Approximate values: calculated results with some random noise added.

In approximate DFT-r2SCAN, the segregation energy E_seg from the Si0.5Ge0.5 interior associated with a substitutional Ga impurity (Ge or Si site) at the Si0.5Ge0.5-on-Si(111) interface (2D concentration of 0.65×10¹⁴ atoms per cm²) (remark: the alloy is an ordered stand-in) is 0.04 eV.
What does approximate DFT-r2SCAN give for the segregation energy E_seg from the Al0.25Ga0.75As interior of beryllium sitting on aluminum or gallium sites where the Al0.25Ga0.75As layer meets the underlying GaAs(001) (2D concentration of 1.56×10¹⁴ atoms per cm²)? 0.01 eV.
Result for an interfacial Si impurity occupying the Al, Ga or In site in the In0.5Al0.5As-on-In0.5Ga0.5As(001) heterostructure (2D concentration of 0.72×10¹⁴ atoms per cm²), approximate DFT-r2SCAN level, segregation energy E_seg from the In0.5Al0.5As interior: -0.17 eV.
For a system consisting of Te in place of As at the interface of In0.25Ga0.75As on GaAs(001) (1.56×10¹⁴ per cm²), the approximate DFT-r2SCAN segregation energy E_seg from the In0.25Ga0.75As interior is about 0.06 eV.
